Estimated by a model fitted to DFT

A Nb–vacancy defect pair (NbGa–VN) in α-GaN was studied in ML-predicted DFT-HSE06, where its association energy for (Nb_Ga-V_N)[2+] from Nb_Ga[+] + V_N[+] (> 0 is attractive) equals 0.04 eV.
An Al–C defect pair (AlZn–CZn) in wurtzite ZnO (space group P6₃mc) was studied in estimated DFT-HSE06, where its association energy for neutral pair from neutral constituents (> 0 is attractive) equals 0.27 eV.